Predictions of a model fitted to DFT for known or invented materials (not calculations)

We ran ML-r2SCAN+U on KLiNi2As2O8 (P21/m) and found that its effective mass of holes is 7.5 m₀. We ran ML-r2SCAN+rVV10 on C9H16B10O (P-1) and found that its effective mass of holes is 13.7 m₀. When LiV$_{4}$NiO$_{8}$ (I4$_{1}$/a) is calculated with ML-r2SCAN+U, the effective mass of holes is 5.3 m₀. When NaNi$_{4}$Ag$_{3}$F$_{12}$ (Pca2$_{1}$) is calculated with ML-r2SCAN+U+rVV10, the effective mass of holes is 11.6 m₀. We ran ML-r2SCAN+U on AlCrBr5 (Immm) and found that its effective mass of holes is 3.4 m₀. We ran ML-r2SCAN+rVV10 on C26H22N4O2 (P-1) and found that its effective mass of holes is 7.2 m₀. We ran ML-r2SCAN+rVV10 on Al$_{2}$As$_{2}$H$_{28}$C$_{20}$S$_{9}$N$_{4}$ (P$\bar{1}$) and found that its effective mass of holes is 10.1 m₀. When C$_{13}$H$_{11}$FCuN$_{3}$ (Cmc2$_{1}$) is calculated with ML-r2SCAN+rVV10, the effective mass of holes is 7.2 m₀. When MoIn$_{26}$SnP$_{26}$ (F$\bar{4}$3m) is calculated with ML-r2SCAN+rVV10, the effective mass of holes is 1.25 m₀. We ran ML-r2SCAN+rVV10 on Rb$_{3}$MgCdBr$_{7}$ (I4/mmm) and found that its effective mass of holes is 2.06 m₀. When Rb$_{2}$CaSrBr$_{6}$ (Fm$\bar{3}$m) is calculated with ML-r2SCAN+rVV10, the effective mass of holes is 2.01 m₀. When VSiSe$_{3}$ (R$\bar{3}$) is calculated with ML-r2SCAN+rVV10, the effective mass of holes is 3.3 m₀. When K$_{2}$TlVSe$_{4}$ (I$\bar{4}$2m) is calculated with ML-r2SCAN+rVV10, the effective mass of holes is 1.25 m₀. We ran ML-r²SCAN on Cs$_{2}$ZnFe(CO)$_{6}$ (P4mm) and found that its effective mass of holes is 17.7 m₀. We ran ML-r2SCAN+rVV10 on Mg12AsTe10Br (P-42m) and found that its effective mass of holes is 1.24 m₀. We ran ML-HSE06 with spin-orbit coupling where it matters, averaged at 300 K, over all directions on Ga$_{16}$Bi$_{4}$Sb$_{7}$Te$_{4}$S (C2/m) and found that its avg. m$_{h}$* at the HSE06 level is 0.33 m₀. When BH$_{26}$C$_{32}$Cl$_{5}$O$_{8}$ (Pm) is calculated with ML-r2SCAN+rVV10, the effective mass of holes is 8.6 m₀. We ran ML-r²SCAN on Ba$_{3}$FeAs$_{3}$ (P4$_{2}$/mmc) and found that its effective mass of holes is 1.15 m₀. We ran ML-r2SCAN+rVV10 on SrCaAs$_{4}$Se$_{8}$ (P$\bar{3}$m1) and found that its effective mass of holes is 0.76 m₀. We ran ML-r2SCAN+rVV10 on CsInP$_{2}$Se$_{6}$S (C2) and found that its effective mass of holes is 1.62 m₀. When PbIn$_{2}$Te$_{4}$ (P4/nbm) is calculated with ML-r2SCAN+rVV10, the effective mass of holes is 0.51 m₀. When Ba$_{2}$GeSe$_{3}$ (Immm) is calculated with ML-r2SCAN+rVV10, the effective mass of holes is 0.83 m₀. When Cu$_{2}$MgHfO$_{4}$ (Pnnm) is calculated with ML-r²SCAN, the effective mass of holes is 4.3 m₀. We ran ML-r²SCAN on MgC$_{6}$O$_{10}$ (P2$_{1}$/c) and found that its effective mass of holes is 9.2 m₀. We ran ML-r2SCAN+rVV10 on Cs$_{8}$Ce$_{4}$Y$_{8}$Te$_{3}$Se$_{21}$ (P$\bar{1}$) and found that its effective mass of holes is 1.68 m₀. We ran ML-r²SCAN on CaZrGe$_{2}$O$_{7}$ (C2) and found that its effective mass of holes is 3.3 m₀. When Rb5Br6Cl2 (Pnna) is calculated with an ML model of a calculation of effective masses (r2SCAN on HSE06's structure, without spin-orbit coupling), the ⟨m$_{h}$*⟩ is 7.3 m₀. We ran ML-r2SCAN+rVV10 on ReSnS$_{3}$ (C2/m) and found that its effective mass of holes is 0.72 m₀. When KZn4As2P (R-3m) is calculated with ML-r2SCAN+rVV10, the effective mass of holes is 0.48 m₀. We ran ML-r²SCAN on K$_{2}$GdIO$_{6}$ (Fm$\bar{3}$m) and found that its effective mass of holes is 2.54 m₀. When Rb$_{2}$TaBr$_{6}$ (Fm$\bar{3}$m) is calculated with ML-r2SCAN+rVV10, the effective mass of holes is 3.9 m₀. We ran ML-r²SCAN on BaCaP$_{2}$O$_{6}$F$_{2}$ (P2$_{1}$/c) and found that its effective mass of holes is 13.6 m₀.